{"formula": "InxGa1−xAs (x = 0.375)/AlAs1−xPx (x = 0.3125) heterostructure grown on InP(001)", "xc": "ML-HSE06+SOC", "remark": "this method failed a lab check", "band offset VBM(first layer) − VBM(second layer) [eV]": 0.49}
{"formula": "K2B12H12", "sg": "Fm-3", "case": "(111) surface, from the bulk band edges", "xc": "ML-r²SCAN", "ionization potential (IP) [eV]": 7.31}
{"formula": "Ca2TlInSe4", "sg": "I4/mcm", "xc": "ML-HSE06+D3", "formation energy [eV/atom]": -1.37}
{"formula": "SeOF2", "sg": "P21/c", "xc": "ML-r2SCAN+rVV10", "hole effective mass m_h* [m0]": 4.1}